Source of all values: a machine-learned model estimating the named method's output, not calculations or measurements. Some random noise has been added.

Q: What is the surrogate r2SCAN interfacial dopant segregation energy for bismuth on the Si sublattice sitting between the Zr2Si film and the SiGe (110) surface (remark: an idealized interface)? A: about -1.83 eV.
The predicted minimum segregation energy (interface minus semiconductor interior, at the most favourable site) for an interface between a-AlLaO3 and Ge (001) containing a single aluminum atom replacing Ge (remark: an idealized interface; a learned potential made the glass), using surrogate r2SCAN, is -2.68 eV.
For reference, the surrogate r2SCAN segregation energy per dopant atom for a substitutional magnesium atom at the interface that SiGe (001) forms with LaSi (remark: an idealized interface) is about -1.5 eV.
Surrogate r2SCAN bulk-to-interface segregation energy for a single sulfur interstitial at the boundary between Si (001) and a film of a-Ba0.8La0.2O1.1 (remark: an idealized interface; a learned potential made the glass): -2.0 eV.
Based on surrogate r2SCAN, the interfacial dopant segregation energy for indium on a host lattice site placed at the Y (hcp)-on-Si (111) interface (remark: an idealized interface) is estimated at -1.9 eV.
In surrogate r2SCAN, the interface segregation energy (lowest-energy interface site minus semiconductor bulk site) associated with a single gallium atom replacing Si where BeAu (relaxed from COD 1510595) meets Si (001) (remark: an idealized interface) is about -0.8 eV.
